The numbers that follow are not calculations or measurements: all are machine-learned estimates of what the specified method would give. Some random noise has been added.

The estimated r2SCAN prediction for the segregation energy (minimum dopant energy over interface sites minus its energy within the semiconductor) of Zn on the Si sublattice at the Si(001) face beneath a layer of TiPt3 (remark: an idealized interface) is -1.4 eV.
In estimated HSE06, the neutral binding energy (referenced to the two isolated neutral defects, positive if pairing is favoured) associated with Ag on the Si sublattice in the first coordination shell of one Mn atom in place of a host Si atom in silicon is 0.47 eV.
The entry for a pair of adjacent defects in ZrSiO4 comprising Ru occupying one Zr site and an extra Cl atom between lattice sites records the estimated HSE06 binding energy (drop in energy from two distant neutral defects to one neutral pair) as 3.02 eV.
The short answer is that the estimated HSE06 total complex binding energy (summed formation energies of the neutral constituents minus that of the neutral cluster) for a vacancy decorated with one N and two P on adjacent substitutional sites in Ge is 4.8 eV.
Estimated HSE06 puts the pairwise binding energy for the nearest-neighbour configuration of the Au_i defect and Zn at a site normally held by Ge in SiGe (F-43m) (remark: all defects neutral) at about 1.2 eV.
In the estimated HSE06 description of Si occupying one S site with an interstitial C atom as its nearest neighbour in ZnS, the defect-pair binding energy (all species neutral, positive for attraction) is about 3.17 eV.
[estimated r2SCAN] The segregation energy per atom (most stable interface position minus a position inside the semiconductor) for interstitial H at the boundary between Si(110) and a film of TiPt3 (remark: an idealized interface) is -0.72 eV.
Within estimated r2SCAN, the relaxed work of separation for Co2Si-type Ni2Si(100) coated with Mo(110), with S at 11.6 atoms per nm² at the boundary (remark: not checked against measurements) comes to 1.06 J/m².
Modelling Sr-ended SrMoO3(001) (cubic perovskite structure) covered first with a sheet density of 1.1e15 S atoms per cm² and then with Cu(111) (remark: not checked against measurements) with estimated r2SCAN, one finds that the impurity-modified work of separation is 1.3 J/m2.
We consider Mo(110) on N-ended Ta2N(11-21) (ε-Fe2N structure) with 8.8e14 atoms/cm² of C where the two meet (remark: this method has passed no lab check, and failed one on pairs that react), for which the estimated r2SCAN+rVV10 interfacial work of separation is about 3.83 J/m2.
Estimated minimum segregation energy (interface minus semiconductor interior, at the most favourable site) for Sb at a site normally held by Si at the interface of Si(111) with an overlayer of WGe2 (MoSi2 type) (remark: an idealized interface) (estimated r2SCAN): -1.0 eV.
With exchange and correlation described by estimated HSE06, the pair binding energy for one Ru atom in place of a host Ge atom paired with the Mn_i defect at nearest-neighbour distance in Ge (Fd-3m) (remark: all defects neutral) is about 1.6 eV.
